tetragonal BaMg$_{4}$In$_{8}$ in I4/mmm; ML-r²SCAN; transverse sound speed 1.65 km/s
cubic Mg$_{16}$SeS$_{15}$ in I$\bar{4}$3m; ML-r²SCAN; highest longitudinal phonon frequency at gamma 427 cm-1
monoclinic Mo$_{2}$Ni$_{3}$Pt$_{4}$ in C2/m; ML-r²SCAN; width of hyperbolic range 0.000 eV
orthorhombic NbW$_{2}$Mo$_{3}$ in Cmmm; ML-r²SCAN; Debye temperature 409 K
rhombohedral Eu$_{2}$SeBr$_{2}$ in R$\bar{3}$m; ML-r2SCAN+rVV10 shifted to the HSE06 gap; refractive index at 589 nm (along c) 2.21
tetragonal InLiO$_{4}$ in I4$_{1}$/amd; ML-r2SCAN shifted to the HSE06 gap; refractive index at 589 nm (across c) 1.83
tetragonal MgNi$_{2}$F$_{6}$ in P4$_{2}$/mnm; ML-r2SCAN+U; largest atomic moment 1.77 μB
orthorhombic KRaMnO$_{4}$ in Pnma, temperature: 300 K; ML-r2SCAN+U; lattice thermal conductivity in 100 nm grains 0.70 W/(m K)